{"compound": "PdZnSb2 (palladium zinc antimonide)", "space_group": "P-3m1", "method": "ML-DFT-HSE06", "predicted E_gap [eV]": 0.00}